Ag2CoSnSe4 (I-42m) by ML-r²SCAN and PBEsol+U -> static dielectric constant κ 14.1
Sc4TiPd5 (P4/mmm), (110) surface by ML-DFT-r2SCAN -> surface energy σ 1.31 J/m2
Al4Zn3RhLa2 (No. 115) by ML-DFT-r2SCAN -> ΔHf -0.56 eV per atom
Zn2AgSr (No. 63) by ML-DFT-r2SCAN -> shear modulus 17.9 GPa